a-TeO₂-Nb₂O₅-GeO₂-Al₂O₃ (molar ratio 69:15.2:14:1.8) by ML-r2SCAN+rVV10 (remark: a learned potential made the glass) → formation energy per atom -1.7 eV atom⁻¹